Machine-learning estimates (not calculations):

MoNS (#166)
functional: ML-DFT (r2SCAN)
estimated band gap: 0.00 eV

CuNiS2 (#160)
functional: ML-r²SCAN+rVV10
estimated band gap: 0.00 eV